| formula | space group | functional | distance to the next conduction band [eV] |
|---|---|---|---|
| BaBr2·H2O | Pnma, No. 62 | ML-DFT (r2SCAN) | 0.4 |
| IK2O6Sc | Fm-3m, No. 225 | ML-DFT (r2SCAN) | 2.9 |
| F7NbSr | P21/m, No. 11 | ML-DFT (r2SCAN) | 0.0 |
| B3KO7S | P21/c, No. 14 | ML-DFT (r2SCAN) | 0.0 |